Rough figures, taken from calculations and perturbed at random

According to approximate HSE06, Mg on Si's site in 4H-SiC (space group P63mc) has a (0/-) CTL above the VBM of 0.62 eV.
At the approximate HSE06 level, a Hf(Al)-O(i) pair in α-Al2O3 (remark: the host may rearrange around Hf_Al–O_i(-2); the host may rearrange around Hf_Al–O_i(-3); at or just beyond a band edge in HSE06) shows a (2-/3-) CTL above the VBM of 8.33 eV.
At the approximate HSE06 level, interstitial Cl in diamond cubic Si (space group Fd-3m) shows a (+/0) CTL above the VBM of 0.31 eV.
At the approximate HSE06 level, a Ca(Hf)-Sn(Hf) pair in monoclinic HfO2 (remark: some electrons of Ca_Hf–Sn_Hf(-4) may be the host's own) shows a (2-/4-) CTL above the VBM of 4.75 eV.
At the approximate HSE06 level, a vacancy of Zn next to interstitial H in wurtzite ZnO (space group P63mc) shows a (0/-) CTL above the VBM of 0.59 eV.
According to approximate HSE06, Al on Zr's site next to a vacancy of O in HfZrO4 (space group Pc) (an ordered alloy) has a (-/3-) CTL above the VBM of 5.46 eV.
According to approximate HSE06, a Mg(Si)-Mg(Si) pair in alpha-quartz SiO2 (remark: Mg_Si–Mg_Si(-3) may not be converged; Mg_Si–Mg_Si can rearrange into a lower defect) has a (2-/3-) CTL above the VBM of 4.47 eV.
At the approximate HSE06 level, a Ca(Zr)-Y(Zr) pair in monoclinic ZrO2 (space group No. 14) (remark: the host may rearrange around Ca_Zr–Y_Zr(0); the host may rearrange around Ca_Zr–Y_Zr(-1)) shows a (0/-) CTL above the VBM of 0.2 eV.